All results below come from a machine-learned surrogate that estimates what the named method would give; none is a calculation or measurement. Some random noise has been added.

For a system consisting of an interstitial Au atom at the buried interface of Y3Si5 (AlB2 type with ordered vacancies)-covered Ge(110) (remark: an idealized interface), the ML-estimated r2SCAN segregation energy (best interface site versus semiconductor bulk, negative values favour pile-up) is -3.2 eV.
The ML-estimated r2SCAN+rVV10 functional places the work of separation for the CuZn(110)/rock salt-type ZrN(001) interface after the addition of 6.4 atoms/nm² of Mn (remark: this method has passed no lab check, and failed one on pairs that react) at about 3.7 J/m2.
According to ML-estimated HSE06, the binding energy (neutral pair relative to its separate neutral parts, positive if bound) for Cu occupying one Al site paired with a single C interstitial at nearest-neighbour distance in α-Al2O3 equals 3.0 eV.
Method: ML-estimated r2SCAN; property: segregation energy (negative when the best interface site is more stable than a site inside the semiconductor); structure: vanadium at an interstitial site in the interfacial region of CaAl2 (relaxed from COD 1010450)/Si(001) (remark: an idealized interface); value: -0.89 eV.
The interfacial work of separation for the interface between Ir(111) and Nb2O5(110) (B-type pentoxide structure) containing Si impurities at 8.2e14 cm⁻² (remark: this method failed a lab check: a work of adhesion's change between two substrates), according to ML-estimated r2SCAN+rVV10, is 1.7 J/m².
The ML-estimated HSE06 data give the defect binding energy (pair and separate parts all uncharged, positive means bound) for one C atom in place of a host Te atom and H substituting for Te on neighbouring sites in zinc-blende ZnTe as 1.1 eV.
Evaluating the binding energy (neutral pair relative to its separate neutral parts, positive if bound) for a defect pair in bulk 2H-WSe2 with substitutional Ag on the W site next to a single Zr atom replacing W with ML-estimated HSE06 gives 0.8 eV.
The table lists the ML-estimated HSE06 attachment energy (one extra neutral interstitial joining a neutral cluster, positive if bound) for a single B2V defect in Ge after capturing the Cr_i defect as about 3.9 eV.
